Estimated by a model fitted to DFT

In0.5Ga0.5As, with In and Ga in alternate (001) planes (the real alloy is mostly random), 1NN complex of the Mn interstitial with a single Si atom replacing In / ML-HSE06 (remark: shallow levels aren't counted) / (+2/+1) level measured from the valence band maximum 0.2 eV
4H-SiC [P63mc], one Cu atom in place of a host Si atom and P substituting for Si on neighbouring sites / surrogate HSE06 / complex binding energy for total charge -1 1.03 eV
zinc-blende BAs, mobile interstitial Se carrying total charge 0 / surrogate r2SCAN / kinetic barrier to long-range diffusion 1.62 eV
GaAs, vacancy-assisted Fe on Ga sites (with V_Ga), q = +2, zinc-blende / ML-estimated r2SCAN / diffusion barrier 2.47 eV
SiGe, ordered as zinc blende (the real alloy is random), nearest-neighbor pair of a Na_i interstitial and a vacant Si site / ML-estimated HSE06 / pair binding energy at total charge 0 0.77 eV
InGaZnO4 [P2/m], complex of a single Ti atom replacing Ga and one B atom in place of a host Ga atom at nearest-neighbour separation, an ordered alloy / surrogate HSE06 / charge-neutral pair binding energy 0.16 eV
zinc-blende InP [F-43m], one Sc atom in place of a host In atom adjacent to the In vacancy / ML-predicted HSE06 (remark: shallow levels aren't counted) / transition level above valence band (-1/-2) 0.69 eV
monoclinic HfO2, interstitial Si atom with charge +2 / surrogate r2SCAN / diffusion barrier 2.75 eV